Neural-network predictions for possibly hypothetical materials (not simulated directly)

[ML-r²SCAN] Ti8OC7 in R3, neutral C vacancy, C-rich: ΔE_f = 0.64 eV
[ML-r²SCAN+rVV10] Ga₆In₃Al₂Na₂₅Te₉ in P6̄, neutral Te-site vacancy, tellurium-rich environment: ΔE_f = 3.94 eV
[ML-r²SCAN] Cs4CeAc3S8 in R-3m, neutral Ac vacancy, Ac-rich: ΔE_f = 5.52 eV
[ML-r²SCAN] ZrSr₇N₆ in Pbcn, neutral Zr-site vacancy, zirconium-rich environment: ΔE_f = 8.18 eV
[ML-r²SCAN] Bi₂SiSe₅ in C2/m, neutral Se-site vacancy, selenium-rich environment: ΔE_f = 1.32 eV
[ML-r²SCAN] Al2Ga2Co6GeC2 in Pm-3m, neutral Co vacancy, Co-rich: ΔE_f = 0.33 eV
[ML-r²SCAN] MgAu2F8 in P6222, neutral Mg vacancy, Mg-rich: ΔE_f = 11.87 eV
[ML-r²SCAN] Ga₂AuCu in Imm2, neutral Cu-site vacancy, copper-rich environment: ΔE_f = 0.24 eV
[ML-r²SCAN] Nb₃Si₂ in P4/mbm, neutral Nb-site vacancy, niobium-rich environment: ΔE_f = 2.30 eV
[ML-r²SCAN] SnTi₃CN in P3̄m1, neutral N-site vacancy, nitrogen-rich environment: ΔE_f = 3.79 eV
[ML-r²SCAN+rVV10] ordered Hg₀.₂₅Cd₀.₇₅Se in P4̄3m, neutral Hg-site vacancy, mercury-rich environment: ΔE_f = 2.50 eV
[ML-r²SCAN+rVV10] Cu₃AsSe₃S in Cm, neutral Cu-site vacancy, copper-rich environment: ΔE_f = 0.34 eV
[ML-r²SCAN] Ni₂TiMg in P4/mmm, neutral Ni-site vacancy, nickel-rich environment: ΔE_f = 1.17 eV
[ML-r²SCAN] Be₁₆Mg₇GeN₁₆ in P2₁, neutral N-site vacancy, nitrogen-rich environment: ΔE_f = 3.88 eV
[ML-r²SCAN] AlMnSc in Imma, neutral Sc-site vacancy, scandium-rich environment: ΔE_f = 3.00 eV
[ML-r²SCAN] PAlAsIn in R3m, neutral In-site vacancy, indium-rich environment: ΔE_f = 4.05 eV
[ML-r²SCAN] LiK₃GeO₄ in I2₁3, neutral O-site vacancy, oxygen-rich environment: ΔE_f = 4.26 eV
[ML-r²SCAN] MnCuIO₆ in P4₂nm, neutral O-site vacancy, oxygen-rich environment: ΔE_f = 1.37 eV
[ML-r²SCAN] Mn₅Nb₂Ti₃ in Amm2, neutral Mn-site vacancy, manganese-rich environment: ΔE_f = 1.94 eV
[ML-r²SCAN] Na6(TiO6)(O2) in R-3, neutral O vacancy, O-rich: ΔE_f = 0.34 eV
[ML-r²SCAN] ZrHf₅C₅ in Cm, neutral Hf-site vacancy, hafnium-rich environment: ΔE_f = 6.00 eV
[ML-r²SCAN+rVV10] Al₂SeS₂ in I4₁md, neutral S-site vacancy, sulfur-rich environment: ΔE_f = 3.55 eV
[ML-r²SCAN+U] WNiCd₂O₆ in Fm3̄m, neutral O-site vacancy, oxygen-rich environment: ΔE_f = 4.43 eV
[ML-r²SCAN] InAu₂Pr in Fm3̄m, neutral Au-site vacancy, gold-rich environment: ΔE_f = 0.74 eV
[ML-r²SCAN+rVV10] PdBa₂I₂ in P3̄m1, neutral I-site vacancy, iodine-rich environment: ΔE_f = 3.27 eV
[ML-r²SCAN] CdSrP₂O₇ in P1̄, neutral O-site vacancy, oxygen-rich environment: ΔE_f = 4.40 eV
[ML-r²SCAN] BaCaSn2 in Pmn21, neutral Ba vacancy, Ba-rich: ΔE_f = 2.49 eV
[ML-r²SCAN] ScIrO₆ in P2₁/c, neutral O-site vacancy, oxygen-rich environment: ΔE_f = 0.58 eV
[ML-r²SCAN] Sn₄Au₃Mn in P3m1, neutral Mn-site vacancy, manganese-rich environment: ΔE_f = 0.45 eV
[ML-r²SCAN+rVV10] AgInF7 in P21/c, neutral Ag vacancy, Ag-rich: ΔE_f = 6.92 eV
[ML-r²SCAN+U] YNiO3 in R-3c, neutral Ni vacancy, Ni-rich: ΔE_f = 4.20 eV
[ML-r²SCAN] AlPdO₂ in P6₃/mmc, neutral O-site vacancy, oxygen-rich environment: ΔE_f = 5.04 eV